Values estimated by a neural network:

ML-r²SCAN+rVV10 run on Rb2HgI4 (P21/m) finished: estimated volume deformation potential of the minimum direct band gap = 2.10 eV